# A fitted model's guesses for materials that may not exist (not simulated directly)

Crystal  Functional  Remark  Result
cubic calcium fluoride (110) grown on orthorhombic Sr$_3$As$_4$(110)  ML-r2SCAN+rVV10 with HSE06 band edges  -  valence-band edge of CaF$_2$ above that of Sr$_3$As$_4$ -6.1 eV
Fm-3m AgCl(100) on Fm-3m ThO2(111), fit 3  ML-r2SCAN+rVV10 with HSE06 band edges  -  valence-band edge of AgCl above that of ThO$_2$ 1.0 eV
rhombohedral strontium cyanamide (01$\bar{1}$2) grown on cubic sodium chloride (110)  ML-r2SCAN+rVV10 with HSE06 band edges  -  valence-band edge of SrCN$_2$ above that of NaCl 2.2 eV
orthorhombic silicon disulfide (010) grown on cubic lanthanum aluminate (100), coincidence cell 3  ML-r2SCAN+rVV10 with HSE06 band edges  -  valence-band edge of SiS$_2$ above that of LaAlO$_3$ -0.9 eV
trigonal praseodymium oxyselenide (0001) grown on cubic carbon(111), coincidence cell 3  ML-r2SCAN+rVV10 with HSE06 band edges  4f levels left out  valence-band edge of Pr$_2$O$_2$Se above that of C 0.0 eV
Fd-3m CoCr2O4(100) on R-3m Bi2GeTe4(0001)  ML-r2SCAN+rVV10 with HSE06 band edges  -  valence-band edge of CoCr$_2$O$_4$ above that of Bi$_2$GeTe$_4$ -1.6 eV
P213 OsSi(100) on R-3m Ca2AsI(10-14)  ML-r2SCAN+rVV10 with HSE06 band edges  -  valence-band edge of OsSi above that of Ca$_2$AsI 0.7 eV
orthorhombic AlO$_2$H(100) grown on hexagonal tungsten diselenide (0001), coincidence cell 2  ML-r2SCAN+rVV10 with HSE06 band edges  -  valence-band edge of AlO$_2$H above that of WSe$_2$ -2.9 eV
tetragonal calcium hydride bromide (001) grown on cubic calcium selenide (100), coincidence cell 2  ML-r2SCAN+rVV10 with HSE06 band edges  -  valence-band edge of CaHBr above that of CaSe -2.2 eV
tetragonal Ba$_2$ZrO$_4$(001) grown on rhombohedral AgScO$_2$(0001)  ML-r2SCAN+rVV10 with HSE06 band edges  -  valence-band edge of Ba$_2$ZrO$_4$ above that of AgScO$_2$ -0.8 eV
cubic lithium sulfide (111) grown on tetragonal tin dioxide (100)  ML-r2SCAN+rVV10 with HSE06 band edges  -  valence-band edge of Li$_2$S above that of SnO$_2$ 2.7 eV
orthorhombic cesium sulfide (100) grown on cubic gallium arsenide (110)  ML-r2SCAN+rVV10 with HSE06 band edges  -  valence-band edge of Cs$_2$S above that of GaAs 0.8 eV
hexagonal cadmium sulfide (11$\bar{2}$0) grown on tetragonal lanthanum copper oxysulfide (001)  ML-r2SCAN+rVV10 with HSE06 band edges  -  valence-band edge of CdS above that of LaCuOS -1.3 eV
cubic boron phosphide (110) grown on cubic strontium oxide (100)  ML-r2SCAN+rVV10 with HSE06 band edges  -  valence-band edge of BP above that of SrO -0.3 eV
Fd-3m Lu2Ti2O7(100) on F-43m ZnS(110)  ML-r2SCAN+rVV10 with HSE06 band edges  -  valence-band edge of Lu$_2$Ti$_2$O$_7$ above that of ZnS -1.6 eV
cubic silver chloride (100) grown on cubic cesium fluoride (100)  ML-r2SCAN+rVV10 with HSE06 band edges  -  valence-band edge of AgCl above that of CsF 2.4 eV
orthorhombic Y$_3$TaO$_7$(010) grown on rhombohedral germanium telluride (11$\bar{2}$0)  ML-r2SCAN+rVV10 with HSE06 band edges  -  valence-band edge of Y$_3$TaO$_7$ above that of GeTe -3.0 eV
hexagonal silicon nitride (10$\bar{1}$0) grown on cubic calcium fluoride (110), coincidence cell 2  ML-r2SCAN+rVV10 with HSE06 band edges  -  valence-band edge of Si$_3$N$_4$ above that of CaF$_2$ 4.1 eV
monoclinic yttrium orthosilicate (20$\bar{1}$) grown on monoclinic gadolinium niobate (010)  ML-r2SCAN+rVV10 with HSE06 band edges  4f levels left out  valence-band edge of Y$_2$SiO$_5$ above that of GdNbO$_4$ 0.4 eV
hexagonal zinc oxide (10$\bar{1}$0) grown on cubic scandium fluoride (110)  ML-r2SCAN+rVV10 with HSE06 band edges  -  valence-band edge of ZnO above that of ScF$_3$ 3.2 eV
rhombohedral RbYS$_2$(10$\bar{1}$4) grown on hexagonal beryllium oxide (10$\bar{1}$0)  ML-r2SCAN+rVV10 with HSE06 band edges  -  valence-band edge of RbYS$_2$ above that of BeO 2.5 eV
Pnma ScAlO3(100) on Fm-3m GeTe(110)  ML-r2SCAN+rVV10 with HSE06 band edges  -  valence-band edge of ScAlO$_3$ above that of GeTe -4.1 eV
cubic potassium hydride (100) grown on cubic bismuth stannate (110)  ML-r2SCAN+rVV10 with HSE06 band edges  -  valence-band edge of KH above that of Bi$_2$Sn$_2$O$_7$ 1.1 eV
orthorhombic ruthenium diphosphide (010) grown on orthorhombic Rb$_2$P$_3$(111)  ML-r2SCAN+rVV10 with HSE06 band edges  -  valence-band edge of RuP$_2$ above that of Rb$_2$P$_3$ -0.8 eV
rhombohedral Bi$_2$Te$_2$Se(0001) grown on cubic carbon(110)  ML-r2SCAN+rVV10 with HSE06 band edges  -  valence-band edge of Bi$_2$Te$_2$Se above that of C 0.9 eV
rhombohedral ZnPdF$_6$(01$\bar{1}$2) grown on trigonal silica(10$\bar{1}$0), coincidence cell 2  ML-r2SCAN+rVV10 with HSE06 band edges  -  valence-band edge of ZnPdF$_6$ above that of SiO$_2$ -0.3 eV
monoclinic Ba$_3$As$_{14}$(010) grown on titanium dioxide (110) [P4$_2$/mnm]  ML-r2SCAN+rVV10 with HSE06 band edges  -  valence-band edge of Ba$_3$As$_{14}$ above that of TiO$_2$ 2.3 eV
rhombohedral RbHoS$_2$(11$\bar{2}$0) grown on orthorhombic Ca$_3$SiO(110), coincidence cell 2  ML-r2SCAN+rVV10 with HSE06 band edges  4f levels left out  valence-band edge of RbHoS$_2$ above that of Ca$_3$SiO -3.2 eV
tetragonal copper aluminum diselenide (103) grown on cubic zirconium oxysulfide (110)  ML-r2SCAN+rVV10 with HSE06 band edges  -  valence-band edge of CuAlSe$_2$ above that of ZrOS 1.6 eV
rhombohedral RbSmO$_2$(10$\bar{1}$4) grown on tetragonal germanium dioxide (110)  ML-r2SCAN+rVV10 with HSE06 band edges  4f levels left out  valence-band edge of RbSmO$_2$ above that of GeO$_2$ 1.7 eV
trigonal tellurium(10$\bar{1}$0) grown on tetragonal zinc aluminum telluride (100)  ML-r2SCAN+rVV10 with HSE06 band edges  -  valence-band edge of Te above that of ZnAl$_2$Te$_4$ 1.3 eV
I41/amd TiO2(112) on Pnma SnSe(100), fit 2  ML-r2SCAN+rVV10 with HSE06 band edges  -  valence-band edge of TiO$_2$ above that of SnSe -3.4 eV